Machine-learning estimates, not calculations

{"compound": "MgO", "space_group": "Fm-3m", "system": "Hf on Mg's site next to Li on Mg's site", "method": "ML-HSE06", "binding energy for Hf_Mg(+2) + Li_Mg(-1) → Hf_Mg–Li_Mg(+1) [eV]": 1.01}
{"compound": "zinc-blende GaAs", "system": "Re at a site normally held by Ga and Ca substituting for Ga side by side", "method": "ML-HSE06", "binding energy (attraction positive) for Ca_Ga(-1) + Re_Ga(+2) → Ca_Ga–Re_Ga(+1) [eV]": 0.63}
{"compound": "HfZrO4", "space_group": "Pc", "system": "Si on Hf's site next to interstitial Na, an ordered alloy", "method": "ML-estimated HSE06", "binding energy for all-neutral constituents [eV]": 1.3}
{"compound": "diamond cubic Si", "space_group": "Fd-3m", "system": "boron atom occupying a silicon site beside an As_Si substitution", "method": "estimated HSE06", "E_B (neutral) [eV]": 1.51}
{"compound": "β-Ga2O3", "system": "In occupying one Ga site and a single F interstitial on neighbouring sites", "method": "ML-estimated HSE06", "pair binding energy for a Fermi level at mid-gap [eV]": 0.25}
{"compound": "wurtzite GaN", "space_group": "P63mc", "system": "beryllium on the gallium site next to a Te_N substitution", "method": "ML-predicted HSE06", "binding energy with the Fermi level at the valence band's top [eV]": 2.19}
{"compound": "4H-SiC", "system": "interstitial cobalt paired with a vanadium-on-silicon substitution", "method": "surrogate HSE06", "E_bind for vanadium(Si)× + Co(i)• ⇌ (vanadium(Si)-Co(i))• (> 0 is attractive) [eV]": 0.77}
{"compound": "bulk 2H-WS2", "system": "Ga_W-Ga_W complex", "method": "estimated HSE06", "energy released by the reaction Ga_W(-1) + Ga_W(0) → Ga_W–Ga_W(-1) [eV]": 0.35}
{"compound": "monoclinic HfO2", "space_group": "P21/c", "system": "interstitial H next to interstitial Na", "method": "surrogate HSE06", "binding energy of the complex formed via H_i(-1) + Na_i(+1) → H_i–Na_i(0) [eV]": 0.54}
{"compound": "2H-MoS2", "space_group": "P63/mmc", "system": "Be interstitial adjacent to the Co interstitial", "method": "ML-estimated HSE06", "binding energy (positive if they attract) (Be_i(+1) + Co_i(+1) → Be_i–Co_i(+2)) [eV]": -0.24}
{"compound": "cubic Y2O3", "space_group": "Ia-3", "system": "B on Y's site next to interstitial Cu", "method": "ML-HSE06", "stabilization energy of the pair in B_Y(0) + Cu_i(+1) → B_Y–Cu_i(+1) [eV]": 1.11}
{"compound": "zinc-blende SiGe", "space_group": "F-43m", "system": "N at a site normally held by Ge and substitutional P on the Ge site side by side, an ordered alloy", "method": "ML-predicted HSE06", "binding energy for E_F pinned at mid-gap [eV]": 0.43}
{"compound": "bixbyite In2O3", "system": "extra, interstitial Cu atom beside Be replacing an In atom", "method": "estimated HSE06", "binding energy with pair and constituents neutral [eV]": 2.76}
{"compound": "InGaZnO4", "space_group": "P2/m", "system": "Sc-on-Ga substitution immediately neighbouring the F interstitial, an ordered alloy", "method": "surrogate HSE06", "binding energy (positive if they attract) (between neutral defects) [eV]": 0.49}
{"compound": "wurtzite AlN", "space_group": "P63mc", "system": "vacancy on the N site beside Sb substituting for Al", "method": "ML-predicted HSE06", "fixed-charge binding energy for Sb_Al(0) + v_N(-2) → Sb_Al–v_N(-2) [eV]": 3.67}
{"compound": "α-Al2O3", "system": "nearest-neighbour configuration of an extra O atom between lattice sites and a single F interstitial", "method": "surrogate HSE06", "binding energy in the neutral charge state [eV]": 0.76}
{"compound": "rutile SnO2", "space_group": "P42/mnm", "system": "Li substituting for Sn beside C substituting for O", "method": "ML-estimated HSE06", "equilibrium binding energy at the conduction band's bottom [eV]": 2.92}
{"compound": "cubic diamond (C)", "system": "Ga on C's site next to Sn on C's site", "method": "surrogate HSE06", "energy released by the reaction Ga_C(+1) + Sn_C(0) → Ga_C–Sn_C(+1) [eV]": 3.21}
{"compound": "tetragonal SrTiO3", "system": "Al_Sr-Fe_i complex", "method": "ML-predicted HSE06", "binding energy (positive if they attract) (Fermi level at mid-gap) [eV]": 0.46}
{"compound": "alpha-quartz SiO2", "space_group": "P3221", "system": "Sc_Si-Zn_Si complex", "method": "ML-predicted HSE06", "equilibrium binding energy at the conduction band's bottom [eV]": -1.89}
{"compound": "diamond-cubic Ge", "system": "C_Ge-Se_Ge complex", "method": "ML-HSE06", "neutral-state association energy [eV]": 0.44}
{"compound": "rhombohedral LaAlO3", "system": "Cd on Al's site next to Mn on Al's site", "method": "estimated HSE06", "binding energy for E_F pinned at the valence band's top [eV]": -0.19}
{"compound": "zinc-blende CdTe", "system": "C on Cd's site next to Sr on Cd's site", "method": "ML-estimated HSE06", "binding energy, neutral complex from neutral partners [eV]": 0.45}
{"compound": "zinc-blende InP", "system": "Te atom occupying a P site beside Mn substituting for In", "method": "estimated HSE06", "fixed-charge binding energy (q = +1) [eV]": 0.35}